Machine-learning estimates, not calculations

Crystal & Method & Remark & Work of separation [J/m²] \\
\hline
P63/mmc AuSn(10-10) on Fd-3m NdPt2(100) & ML-estimated r²SCAN+rVV10 & - & 2.46 \\
P63/mcm Hf5Si3(0001) on P-3m1 CaMg2Bi2(0001) & ML-estimated r²SCAN+rVV10 & this method failed a lab check: work of separation & 2.47 \\
NbSi2(10-10) on top of Pd20Te7(01-12) & ML-estimated r²SCAN+rVV10 & - & 3.21 \\
Cu2ZnSnS4(001) on top of tetragonal HfO2(001) & ML-estimated r²SCAN+rVV10 & - & 0.61 \\
Pm-3m HoHg(111) on I4/mmm TiH2(112) & ML-estimated r²SCAN+rVV10 & - & 2.19 \\
P4/mmm Ba2Nb5O9(001) on I-42d CdGeAs2(100) & ML-estimated r²SCAN+rVV10 & this method failed a lab check: work of separation & 1.26 \\
HgIn(10-14) on top of Sc2O2S(0001) & ML-estimated r²SCAN+rVV10 & this method failed a lab check: work of separation & 0.47 \\
Fm-3m TaC(100) on R-3m RbSmSe2(10-14) & ML-estimated r²SCAN+rVV10 & this method failed a lab check: work of separation & 0.82 \\
LaRu2(100) on top of Al(110) & ML-estimated r²SCAN+rVV10 & - & 3.73 \\
AgAlTe2(110) on top of TaRuSb(110) & ML-estimated r²SCAN+rVV10 & - & 1.86 \\
Fm-3m NaCl(100) on Pnma GaO2H(100) & ML-estimated r²SCAN+rVV10 & - & 0.28 \\
Nb3Ge(111) on top of CaCd2P2(0001) & ML-estimated r²SCAN+rVV10 & this method failed a lab check: work of separation & 2.65 \\
InSe(0001) [P-6m2] on top of tetragonal ZrO2(101) & ML-estimated r²SCAN+rVV10 & - & 0.29 \\
FeSn(20-21) on top of BaMg2P2(10-11) & ML-estimated r²SCAN+rVV10 & this method failed a lab check: work of separation & 0.83 \\
Pd(001)/LiNbO3(11−20) & ML-estimated r²SCAN+rVV10 & this method failed a lab check: a work of adhesion's change between two substrates & 1.04 \\
Ir(110) on top of ZrSi(010) & ML-estimated r²SCAN+rVV10 & - & 5.1 \\
cubic TaN(100) on top of RuO2(101) & ML-estimated r²SCAN+rVV10 & - & 3.58 \\
Ti8Se3(20-1) on top of Ta(110) & ML-estimated r²SCAN+rVV10 & - & 4.24 \\
P4/nmm CaHCl(001) on F-43m AlP(110) & ML-estimated r²SCAN+rVV10 & - & 0.32 \\
ZrN(100) on top of LuN(100) & ML-estimated r²SCAN+rVV10 & this method failed a lab check: work of separation & 3.65 \\
AuZn(111) on top of Al5C3N(0001) & ML-estimated r²SCAN+rVV10 & this method failed a lab check: work of separation & 1.28 \\
P42/mnm Ti2N(110) on Cmcm ScGe(010) & ML-estimated r²SCAN+rVV10 & - & 2.55 \\
Fe2B(101) on top of ZnSe(110) & ML-estimated r²SCAN+rVV10 & this method failed a lab check: work of separation & 1.19 \\
Pm-3m ScPt3(100) on Pm-3m Ni3Ge(100) & ML-estimated r²SCAN+rVV10 & - & 4.44 \\